Calculated results with some random noise added

The C_O-Li_i complex in β-Ga2O3 was studied in approximate HSE06, where its binding energy (positive if they attract) (Fermi level at the conduction band's bottom) equals 1.36 eV. The Mg_Hf-Ta_Hf pair in HfO2 [Pca21] was studied in approximate HSE06 (remark: the host may rearrange around Mg_Hf(0)), where its binding energy (positive if they attract) (between neutral defects) equals 3.84 eV. Within approximate r2SCAN, Ge(Ti) diffusing via V(Ti) in C54 TiSi2 is found to have a migration barrier (along [1 0 -1]) of 3.28 eV. The interstitial P atom [+3] in SiC [F-43m] (3C) was studied in approximate HSE06 (remark: In r2SCAN a form with the displaced host atom further from the guest, or the host further rearranged, lies up to 0.5 eV below the lowest compact form), where its migration energy (in all three dimensions) equals 1.9 eV. Li at a site normally held by Mg next to Li occupying one Mg site in MgO [Fm-3m] was studied in approximate HSE06, where its -1/-2 ionization level above the VBM equals 1.3 eV. Sn substituting for Si beside a S atom occupying an O site in low quartz (SiO2) was studied in approximate HSE06, where its transition level above valence band (+1/0) equals 1.47 eV. Within approximate HSE06, a nearest-neighbor pair of scandium replacing a gallium atom and an oxygen atom occupying a nitrogen site in wurtzite GaN [P63mc] is found to have a complex binding energy with E_F at mid-gap of 0.32 eV. One Sb atom in place of a host Si atom paired with one Se atom in place of a host Si atom at nearest-neighbour distance in silicon was studied in approximate HSE06, where its pair binding energy at total charge +2 equals -0.12 eV. Within approximate HSE06, carbon on the oxygen site paired with scandium in place of one zirconium atom in monoclinic ZrO2 (remark: C_O(+6) may not be converged; the host may rearrange around Sc_Zr(+1)) is found to have a binding energy with the Fermi level at the host's own trapped hole's level of 1.01 eV. Within approximate HSE06, a complex of Mg at an Al site and a Sc atom occupying an Al site in wurtzite AlN [P63mc] is found to have a binding energy (positive if they attract) (Fermi level at mid-gap) of 0.4 eV. Within approximate HSE06, a vacancy of Ga next to a vacancy of O in InGaZnO4 [P2/m] (an ordered alloy) (remark: the host may rearrange around v_Ga–v_O(+2); a lower state of v_Ga–v_O(+2) may be missing) is found to have a ε(+2/0) referenced to the valence band edge of 1.17 eV. A vacant O site beside an O vacancy in alpha-quartz GeO2 was studied in approximate HSE06, where its neutral-state association energy equals -0.21 eV. Within approximate HSE06, Zn(i)^0 in HfZrO4 (ordered ferroelectric) is found to have a migration barrier (along [1 0 0]) of 1.88 eV. Within approximate r2SCAN, interstitial C diffusion in Ti [P63/mmc] (hcp) is found to have a diffusion barrier (within the (0 0 1) plane) of 1.64 eV. The Hf_In substitutional defect next to F at a site normally held by O in bixbyite In2O3 was studied in approximate HSE06, where its binding energy (positive if they attract) (F_O(+1) + Hf_In(+1) → F_O–Hf_In(+2)) equals -0.55 eV. Hf on La's site next to a vacancy of La in hexagonal La2O3 was studied in approximate HSE06 (remark: the host may rearrange around v_La(0)), where its pair binding energy at total charge +1 equals 0.09 eV.